Estimates for ideal, clean interfaces

## film of fcc Pb(111) on C15 NdMg2(111)
ML-estimated r2SCAN+rVV10 results
work of separation: 1.58 J/m2

## Fm-3m MgO(100) on Fm-3m SrF2(111)
ML-estimated r2SCAN+rVV10 results
work of separation: 0.43 J/m2

## film of tetragonal MgSiAs2(101) on tetragonal AlInP2(100) [zincblende (110)]
ML-estimated r2SCAN+rVV10 results
work of separation: 1.07 J/m2

## film of orthorhombic SrCaSi(001) on hexagonal BaAgSb(0001)
ML-estimated r2SCAN+rVV10 results
work of separation: 1.16 J/m2

## film of hexagonal Zr5Al3C(10-10) on cubic Na2Se(110)
ML-estimated r2SCAN+rVV10 results
remark: this method failed a lab check: work of separation
work of separation: 1.05 J/m2

## P63/mmc NiSb(10-10) on Pmn21 Ag3PS4(010)
ML-estimated r2SCAN+rVV10 results
remark: this method failed a lab check: work of separation
work of separation: 0.5 J/m2

## I4/mmm WSi2(101) on P212121 As2O5(110)
ML-estimated r2SCAN+rVV10 results
remark: this method failed a lab check: work of separation
work of separation: 2.9 J/m2

## Fm-3m Al(110) on P63/mmc Ti3AlC2(0001)
ML-estimated r2SCAN+rVV10 results
work of separation: 3.47 J/m2

## film of perovskite YScO3(001) on cubic RbCl(110)
ML-estimated r2SCAN+rVV10 results
work of separation: 0.63 J/m2

## Fe(110) in contact with NbSi2(11−21)
ML-estimated r2SCAN+rVV10 results
remark: this method has passed no lab check, and failed one on pairs that react
work of separation: 4.06 J/m2

## film of hexagonal Na3Sb(10-10) on ilmenite-type CaSnO3(0001)
ML-estimated r2SCAN+rVV10 results
work of separation: 1.01 J/m2

## film of cubic SrO(100) on cubic Cs2PbCl6(110)
ML-estimated r2SCAN+rVV10 results
work of separation: 0.56 J/m2

## P63/mmc VP(10-10) on I-42m Ag2ZnSnS4(001)
ML-estimated r2SCAN+rVV10 results
remark: this method failed a lab check: work of separation
work of separation: 0.71 J/m2

## film of tetragonal CoPt(100) on trigonal CaCd2Sb2(01-11)
ML-estimated r2SCAN+rVV10 results
remark: this method failed a lab check: work of separation
work of separation: 2.45 J/m2

## Pm-3m SrHg(110) on Fm-3m Rb2Se(110)
ML-estimated r2SCAN+rVV10 results
remark: this method failed a lab check: work of separation
work of separation: 0.74 J/m2

## I-43m Ca4Al6O13(100) on I-42m Cu2CdGeTe4(001)
ML-estimated r2SCAN+rVV10 results
work of separation: 0.53 J/m2

## film of cubic Co2MnSi(111) on hexagonal ZrNi3(0001)
ML-estimated r2SCAN+rVV10 results
work of separation: 3.89 J/m2

## film of hexagonal NiSb(10-11) on monoclinic CuAl(001)
ML-estimated r2SCAN+rVV10 results
work of separation: 3.26 J/m2

## Nb(110) in contact with B-ended MgB2(10−14)
ML-estimated r2SCAN+rVV10 results
remark: this method has passed no lab check, and failed one on pairs that react
work of separation: 3.12 J/m2

## Pm-3m BaNbO3(110) on F-43m CdS(100)
ML-estimated r2SCAN+rVV10 results
remark: this method failed a lab check: work of separation
work of separation: 1.61 J/m2

## film of trigonal BaMg2P2(0001) on 4H-CdBr2(0001)
ML-estimated r2SCAN+rVV10 results
work of separation: 0.27 J/m2

## film of pyrochlore La2Zr2O7(110) on half-Heusler YNiSb(110)
ML-estimated r2SCAN+rVV10 results
work of separation: 1.11 J/m2

## film of B2 TiTc(111) on L12 NbRh3(100)
ML-estimated r2SCAN+rVV10 results
work of separation: 4.66 J/m2

## Pm-3m YB6(110) on P63mc InN(11-20)
ML-estimated r2SCAN+rVV10 results
remark: this method failed a lab check: work of separation
work of separation: 2.58 J/m2